Task: estimate the ML-r²SCAN+rVV10 with HSE06 band edges result for Ni on Zn's site in La2MgZnTe5 (space group Cmc21) (remark: further charges may be stable).
Answer: transition level above valence band (+1/0) 0.0 eV